triclinic V₂Ga₄Ni₂Se₃O₂₁ (space group P1̄)
functional: ML-r²SCAN+U shifted to the HSE06 gap
direct absorption onset at α = 10 μm⁻¹: 4.07 eV

monoclinic CaAl₄CuNiPt₆ (space group P2₁/m)
functional: ML-r2SCAN
interband contribution to ε_2 at 2 eV: 18.4

tetragonal Rh₂AlB₂ (space group I4/mmm)
functional: ML-r2SCAN
bulk resistivity × electron mean free path: 11.4 ×10⁻¹⁶ Ω m²

triclinic C₂₀H₂₂N₄O₆S₂ (space group P1̄)
functional: ML-r²SCAN+SOC
r2SCAN band gap with spin-orbit coupling: 2.26 eV

trigonal La₂CF₂ (space group P3̄m1)
functional: ML-r2SCAN
zone-center wavenumber ν_LO of the highest longitudinal mode: 494 cm-1

monoclinic Y₃Cu₃Zn (space group C2/m)
functional: ML-r2SCAN
interband contribution to ε_2 at 5 eV: 5.55

triclinic K₂VO₂S (space group P1̄)
functional: ML-r²SCAN+rVV10
hole DOS mass m_dh: 13.6 mₑ

rhombohedral LiMgSnBr₅ (space group R3c)
functional: ML-r²SCAN shifted to the HSE06 gap
Δn at 589 nm: 0.033

monoclinic Ca₄V₂O₉ (space group P2₁)
functional: ML-r²SCAN+U
net spin moment: 0.000 Bohr magnetons per atom

cubic Cr₆GaGe (space group Pm3̄)
functional: ML-r2SCAN
V/N: 13.5 Å³ per atom

LiMg14Ni4WO20 (space group P21/m)
functional: ML-r²SCAN+U
energy change from FM to the most stable non-FM ordering: -56 meV per magnetic atom

tetragonal YTi₃ (space group I4/mmm)
functional: ML-r2SCAN
bulk resistivity × electron mean free path: 23.9 ×10⁻¹⁶ Ω m²

trigonal ScTiCSb (space group P3̄m1)
functional: ML-r2SCAN
reflectance at a wavelength of 450 nm: 42.4 %

cubic Nb₆RhIr (space group Pm3̄)
functional: ML-r2SCAN
density: 10.4 g/cc

orthorhombic Zn₂LaTaN₄ (space group Pmn2₁)
functional: ML-r2SCAN
energy of the next conduction band above the lowest one: 0.32 eV

hexagonal ScPt₂Ge (space group P6₃/mmc)
functional: ML-r2SCAN
interband contribution to ε_2 at 2 eV: 12.1